Neural-network predictions for possibly hypothetical materials.

Compound & Space group & Method & Remark & Result \\
\hline
monoclinic AsCaS$_{2}$ & C2 & ML-r²SCAN & - & E$_{g}$ (r2SCAN, no SOC) 1.09 eV \\
triclinic As$_{2}$Cs$_{4}$H$_{2}$K$_{2}$Zn & P$\bar{1}$ & ML-r2SCAN+rVV10 shifted to the HSE06 gap & - & direct absorption coefficient at 589 nm 1.9 per μm \\
orthorhombic Ga$_{9}$Ir$_{2}$La$_{3}$ & Immm & ML-r²SCAN & - & E$_{coh}$ per atom 4.39 eV per atom \\
neodymium monoselenide (100)/barium nickelate (11$\bar{2}$0) interface & - & ML-r2SCAN+rVV10 with HSE06 band edges & this method failed a lab check; 4f levels left out & p-type Schottky barrier 2.69 eV \\
Y4Zn4MoO12 & P-42m & ML-r2SCAN+U & - & Young's modulus 143 GPa \\
monoclinic Cu$_{3}$Hf & C2/m & ML-r²SCAN & - & 12 component of the elastic stiffness tensor in Voigt notation 121 GPa \\
SrGaH4I & C2/m & ML-r²SCAN & - & estimated direct band gap 4.07 eV \\
TiW2B2 & P-1 & ML-r²SCAN & - & reflectivity at 633 nm 54.9 % \\
TiAl(101) on MoO2(010) (tugarinovite structure) & - & ML-r2SCAN+rVV10 & this method failed a lab check & equilibrium wetting angle θ$_{eq}$ 47 degrees \\
orthorhombic In$_{2}$P$_{4}$Rb$_{2}$Si & Ibam & ML-HSE & - & estimated direct band gap 2.13 eV \\
monoclinic La$_{2}$Mg$_{5}$Si$_{3}$ & C2/c & ML-r²SCAN & - & v$_{t}$ 3.40 km s⁻¹ \\
tetragonal As$_{2}$O$_{8}$ScY & I$\bar{4}$m2 & ML-r²SCAN & - & max. thickness-mode k² 0.25 % \\